These calculated values have been blurred a little, so none is exact

## α-tin(II) oxide, Sn-site Y adjacent to a vacancy on the O sublattice (Y<sub>Sn</sub>–V<sub>O</sub>)
approximate HSE results
remark: Y_Sn–v_O(+3) has rearranged away from the named sites
binding energy E<sub>b</sub> (energy released on pairing) for (Y<sub>Sn</sub>–V<sub>O</sub>)<sup>+3</sup> from Y<sub>Sn</sub><sup>+1</sup> + V<sub>O</sub><sup>+2</sup>: -0.13 eV

## diamond cubic elemental silicon, B substitutional adjacent to an interstitial Fe atom (B<sub>Si</sub>–Fe<sub>i</sub>)
approximate HSE results
binding energy E<sub>b</sub> (energy released on pairing) for (B<sub>Si</sub>–Fe<sub>i</sub>)<sup>+1</sup> from B<sub>Si</sub><sup>-1</sup> + Fe<sub>i</sub><sup>+1</sup> + h⁺: 0.71 eV

## zinc-blende ZnSe, Se-site N adjacent to a vacancy on the Zn sublattice (N<sub>Se</sub>–V<sub>Zn</sub>)
approximate HSE results
remark: the host may rearrange around N_Se–v_Zn(+1); N_Se–v_Zn can rearrange into a lower defect; the host may rearrange around v_Zn(+1)
binding energy E<sub>b</sub> (energy released on pairing) for (N<sub>Se</sub>–V<sub>Zn</sub>)<sup>+1</sup> from N<sub>Se</sub><sup>-1</sup> + V<sub>Zn</sub><sup>+1</sup> + h⁺: 1.89 eV

## c-diindium trioxide, O-site N adjacent to In-site Zr (N<sub>O</sub>–Zr<sub>In</sub>)
approximate HSE results
binding energy E<sub>b</sub> (energy released on pairing) for (N<sub>O</sub>–Zr<sub>In</sub>)<sup>+2</sup> from N<sub>O</sub><sup>+1</sup> + Zr<sub>In</sub><sup>+1</sup>: -0.09 eV

## baddeleyite-type hafnium(IV) oxide, Hf-site Si adjacent to Hf-site W (Si<sub>Hf</sub>–W<sub>Hf</sub>)
approximate HSE results
binding energy E<sub>b</sub> (energy released on pairing) for (Si<sub>Hf</sub>–W<sub>Hf</sub>)<sup>-1</sup> from Si<sub>Hf</sub><sup>-1</sup> + W<sub>Hf</sub><sup>0</sup>: 0.24 eV

## wurtzite zinc monoxide [P6<sub>3</sub>mc], Zn-site Al adjacent to Zn-site In (Al<sub>Zn</sub>–In<sub>Zn</sub>)
approximate HSE results
binding energy E<sub>b</sub> (energy released on pairing) for E<sub>F</sub> at the CBM: -0.79 eV

## diamond-cubic germanium [Fd-3m], C substitutional adjacent to a C substitutional (C<sub>Ge</sub>–C<sub>Ge</sub>)
approximate HSE results
binding energy E<sub>b</sub> (energy released on pairing) for neutral defects: -0.76 eV

## 4H-carborundum [P6<sub>3</sub>mc], C-site N adjacent to C-site S (N<sub>C</sub>–S<sub>C</sub>)
approximate HSE results
binding energy E<sub>b</sub> (energy released on pairing) for (N<sub>C</sub>–S<sub>C</sub>)<sup>0</sup> from N<sub>C</sub><sup>+1</sup> + S<sub>C</sub><sup>0</sup> + e⁻: 0.94 eV

## wurtzite aluminium nitride, Al-site Li adjacent to N-site O (Li<sub>Al</sub>–O<sub>N</sub>)
approximate HSE results
binding energy E<sub>b</sub> (energy released on pairing) for (Li<sub>Al</sub>–O<sub>N</sub>)<sup>+1</sup> from Li<sub>Al</sub><sup>0</sup> + O<sub>N</sub><sup>+1</sup>: 0.86 eV

## zinc-blende SiGe, Si-site P adjacent to Si-site P (P<sub>Si</sub>–P<sub>Si</sub>), an ordered alloy
approximate HSE results
remark: P_Si–P_Si can rearrange into a lower defect; P_Si(+1) can rearrange into a lower defect
binding energy E<sub>b</sub> (energy released on pairing) for (P<sub>Si</sub>–P<sub>Si</sub>)<sup>+1</sup> from P<sub>Si</sub><sup>+1</sup> + P<sub>Si</sub><sup>+1</sup> + e⁻: -0.01 eV

## h-BN [P63/mmc], Be on B's site next to N on B's site
approximate HSE results
remark: the host may rearrange around N_B(-1)
binding energy E<sub>b</sub> (energy released on pairing) for E<sub>F</sub> at the CBM: 0.67 eV

## C [Fd-3m], O on C's site next to P on C's site
approximate HSE results
binding energy E<sub>b</sub> (energy released on pairing) for (O<sub>C</sub>–P<sub>C</sub>)<sup>+1</sup> from O<sub>C</sub><sup>0</sup> + P<sub>C</sub><sup>+1</sup>: 1.31 eV

## wurtzite GaN [P63mc], Li on Ga's site next to Si on Ga's site
approximate HSE results
binding energy E<sub>b</sub> (energy released on pairing) for E<sub>F</sub> at the CBM: 1.11 eV

## cubic boron monoarsenide, vacancy on the B sublattice adjacent to an interstitial H atom (V<sub>B</sub>–H<sub>i</sub>)
approximate HSE results
binding energy E<sub>b</sub> (energy released on pairing) for E<sub>F</sub> at the CBM: 1.89 eV

## alpha-quartz silicon(IV) oxide, Si-site B adjacent to O-site C (B<sub>Si</sub>–C<sub>O</sub>)
approximate HSE results
binding energy E<sub>b</sub> (energy released on pairing) for (B<sub>Si</sub>–C<sub>O</sub>)<sup>+1</sup> from B<sub>Si</sub><sup>-1</sup> + C<sub>O</sub><sup>+2</sup>: 4.92 eV

## ZrSiO4 [I41/amd], F on O's site next to F on O's site
approximate HSE results
remark: F_O–F_O(0) has rearranged away from the named sites; the host may rearrange around F_O–F_O(0)
binding energy E<sub>b</sub> (energy released on pairing) for neutral defects: 1.59 eV

## β-Ga2O3 [C2/m], Ca on Ga's site next to N on O's site
approximate HSE results
remark: Ca_Ga–N_O(+1) has rearranged away from the named sites; the host may rearrange around Ca_Ga–N_O(+1)
binding energy E<sub>b</sub> (energy released on pairing) for (Ca<sub>Ga</sub>–N<sub>O</sub>)<sup>+1</sup> from Ca<sub>Ga</sub><sup>-1</sup> + N<sub>O</sub><sup>+2</sup>: 1.31 eV

## wurtzite BeO [P63mc], vacancy of O next to a vacancy of O
approximate HSE results
remark: v_O–v_O(-4) may not be converged; some electrons of v_O(-4) may be the host's own; v_O(-4) has rearranged away from the named sites; v_O(-4) may not be converged; the host may rearrange around v_O(-4)
binding energy E<sub>b</sub> (energy released on pairing) for E<sub>F</sub> at the CBM: -2.31 eV

## indium gallium zinc oxide (InGaZnO<sub>4</sub>) [P2/m], Zn-site Al adjacent to an interstitial H atom (Al<sub>Zn</sub>–H<sub>i</sub>), an ordered alloy
approximate HSE results
binding energy E<sub>b</sub> (energy released on pairing) for E<sub>F</sub> at midgap: -0.17 eV

## cubic cadmium(II) telluride, Cd-site Ag adjacent to an interstitial H atom (Ag<sub>Cd</sub>–H<sub>i</sub>)
approximate HSE results
binding energy E<sub>b</sub> (energy released on pairing) for neutral defects: 1.75 eV

## cubic yttrium sesquioxide [Ia-3], Y-site Hf adjacent to Y-site Hf (Hf<sub>Y</sub>–Hf<sub>Y</sub>)
approximate HSE results
binding energy E<sub>b</sub> (energy released on pairing) for (Hf<sub>Y</sub>–Hf<sub>Y</sub>)<sup>+2</sup> from Hf<sub>Y</sub><sup>+1</sup> + Hf<sub>Y</sub><sup>+1</sup>: -0.53 eV

## zinc-blende ZnS [F-43m], vacancy on the Zn sublattice adjacent to an interstitial H atom (V<sub>Zn</sub>–H<sub>i</sub>)
approximate HSE results
binding energy E<sub>b</sub> (energy released on pairing) for (V<sub>Zn</sub>–H<sub>i</sub>)<sup>-1</sup> from V<sub>Zn</sub><sup>-2</sup> + H<sub>i</sub><sup>+1</sup>: 2.34 eV

## tetragonal strontium titanium trioxide [I4/mcm], Sr-site La adjacent to Sr-site La (La<sub>Sr</sub>–La<sub>Sr</sub>)
approximate HSE results
remark: sensitive to the host's soft mode; the perfect host can distort, which the reference lacks
binding energy E<sub>b</sub> (energy released on pairing) for neutral defects: 0.02 eV

## zinc-blende GaP [F-43m], N on P's site next to N on P's site
approximate HSE results
binding energy E<sub>b</sub> (energy released on pairing) for E<sub>F</sub> at the VBM: -0.28 eV

## hafnium zirconate (HfZrO<sub>4</sub>) [Pc], Hf-site Ga adjacent to Hf-site Sr (Ga<sub>Hf</sub>–Sr<sub>Hf</sub>), an ordered alloy
approximate HSE results
remark: the host may rearrange around Ga_Hf–Sr_Hf(0)
binding energy E<sub>b</sub> (energy released on pairing) for (Ga<sub>Hf</sub>–Sr<sub>Hf</sub>)<sup>0</sup> from Ga<sub>Hf</sub><sup>0</sup> + Sr<sub>Hf</sub><sup>0</sup>: 1.25 eV

## rutile tin(IV) oxide [P4<sub>2</sub>/mnm], Sn-site Nb adjacent to Sn-site Sb (Nb<sub>Sn</sub>–Sb<sub>Sn</sub>)
approximate HSE results
binding energy E<sub>b</sub> (energy released on pairing) for (Nb<sub>Sn</sub>–Sb<sub>Sn</sub>)<sup>+2</sup> from Nb<sub>Sn</sub><sup>+1</sup> + Sb<sub>Sn</sub><sup>+1</sup>: -0.3 eV

## zinc-blende indium monophosphide [F-43m], In-site Si adjacent to a vacancy on the In sublattice (Si<sub>In</sub>–V<sub>In</sub>)
approximate HSE results
remark: Si_In–v_In(+1) can rearrange into a lower defect; the host may rearrange around Si_In–v_In(+1); Si_In–v_In can rearrange into a lower defect; v_In(0) can rearrange into a lower defect; the host may rearrange around v_In(0); v_In can rearrange into a lower defect
binding energy E<sub>b</sub> (energy released on pairing) for (Si<sub>In</sub>–V<sub>In</sub>)<sup>+1</sup> from Si<sub>In</sub><sup>+1</sup> + V<sub>In</sub><sup>0</sup>: 0.41 eV

## anatase (titanium(IV) oxide), Ti-site Y adjacent to Ti-site Y (Y<sub>Ti</sub>–Y<sub>Ti</sub>)
approximate HSE results
remark: the host may rearrange around Y_Ti–Y_Ti(+2); the host may rearrange around Y_Ti(+1)
binding energy E<sub>b</sub> (energy released on pairing) for (Y<sub>Ti</sub>–Y<sub>Ti</sub>)<sup>+2</sup> from Y<sub>Ti</sub><sup>+1</sup> + Y<sub>Ti</sub><sup>+1</sup>: 0.26 eV

## monoclinic ZrO2 [P21/c], Cl on O's site next to interstitial O
approximate HSE results
remark: Cl_O–O_i(+5) has rearranged away from the named sites; the host may rearrange around Cl_O–O_i(+5); Cl_O–O_i(+5) may not be converged; the host may rearrange around Cl_O(+3)
binding energy E<sub>b</sub> (energy released on pairing) for (Cl<sub>O</sub>–O<sub>i</sub>)<sup>+5</sup> from Cl<sub>O</sub><sup>+3</sup> + O<sub>i</sub><sup>+2</sup>: -0.02 eV

## alpha-aluminum(III) oxide, Al-site La adjacent to Al-site Zr (La<sub>Al</sub>–Zr<sub>Al</sub>)
approximate HSE results
binding energy E<sub>b</sub> (energy released on pairing) for neutral defects: 0.67 eV

## CuAu-I ordered InGaAs<sub>2</sub>, Ga-site Be adjacent to a vacancy on the In sublattice (Be<sub>Ga</sub>–V<sub>In</sub>), an ordered alloy
approximate HSE results
remark: Be_Ga–v_In can rearrange into a lower defect; v_In can rearrange into a lower defect
binding energy E<sub>b</sub> (energy released on pairing) for (Be<sub>Ga</sub>–V<sub>In</sub>)<sup>-2</sup> from Be<sub>Ga</sub><sup>-1</sup> + V<sub>In</sub><sup>-1</sup>: -0.12 eV

## A-type lanthanum sesquioxide, vacancy on the O sublattice adjacent to an interstitial H atom (V<sub>O</sub>–H<sub>i</sub>)
approximate HSE results
binding energy E<sub>b</sub> (energy released on pairing) for Fermi level at the host's own trapped hole's level: -0.26 eV